The following values are all machine-learning estimates of the named functional's results, rather than calculations or measurements. Some random noise has been added.

The ML-estimated HSE06 pair binding energy (energy of the isolated neutral defects minus that of the neutral pair) for SiGe containing Be on the Ge sublattice and Hf occupying one Si site as nearest neighbours is 1.2 eV.
If ML-estimated HSE06 is used for interstitial Pt bound to the vacancy-centred Ga2V cluster in Si (Fd-3m) (remark: all defects neutral), the resulting interstitial-to-cluster binding energy is about 3.9 eV.
What does ML-estimated HSE06 give for the binding energy (separated minus paired, all defects neutral) of germanium containing Br at a site normally held by Ge and Zr occupying one Ge site as nearest neighbours? 2.5 eV.
Result for Te on the Ge sublattice and the Zr interstitial side by side in germanium, ML-estimated HSE06 level, binding energy (energy released when two neutral defects form a neutral pair): 1.02 eV.
For a system consisting of a single Fe interstitial paired with one Ca atom in place of a host Ge atom at nearest-neighbour distance in Ge (Fd-3m), the ML-estimated HSE06 neutral complex binding energy is about 1.83 eV.
Note that the ML-estimated HSE06 neutral complex binding energy for the nearest-neighbour configuration of substitutional Te on the Ge site and one In atom in place of a host Ge atom in Ge is 1.59 eV.
If ML-estimated HSE06 is used for the Li_Si substitutional defect paired with Al at an interstitial site at nearest-neighbour distance in silicon, the resulting neutral-pair binding energy (positive when the pair is more stable than its separate neutral parts) is 4.6 eV.
Method: ML-estimated HSE06; property: pair dissociation energy (energy needed to split the neutral pair into isolated neutral defects); structure: an interstitial O atom in the first coordination shell of a substitutional Fe atom in Ge (Fd-3m); value: 0.5 eV.
The predicted pair stabilization energy (energy saved by combining two neutral defects into a neutral complex) for the 1NN complex of Ag occupying one Si site with F at a site normally held by Ge in SiGe, ordered as zinc blende (the real alloy is random), using ML-estimated HSE06, is about 2.6 eV.
The ML-estimated HSE06 prediction for the pair binding energy (energy of the isolated neutral defects minus that of the neutral pair) of substitutional Fe on the Ge site and an interstitial Mn atom side by side in SiGe (F-43m) is about 1.9 eV.
ML-estimated HSE06 puts the pair binding strength (energy by which the neutral pair lies below its separate neutral constituents) for a defect pair in SiGe (F-43m) with Pd at an interstitial site next to one Ag atom in an interstitial position at 0.8 eV.
Note that the ML-estimated HSE06 pair stabilization energy (energy saved by combining two neutral defects into a neutral complex) for Ge containing substitutional Y and an interstitial Mn atom as nearest neighbours is 1.8 eV.
